# Properties predicted by machine learning for possibly hypothetical materials

ML-HSE06 gives La2PdO4 (Cmce) a static dielectric constant of 18.0.
ML-r2SCAN+rVV10 predicts that cubic C(100) on a Sn2S3(001) substrate (remark: this method failed a lab check) has a work of separation of 1.50 J/m².